# Predictions of a model fitted to DFT (not first-principles results)

formula & functional & remark & static dielectric constant \\
\hline
amorphous W60Al26Zr14 oxynitride with 20% N & ML-r2SCAN meta-GGA & a learned potential made the glass & 12.9 \\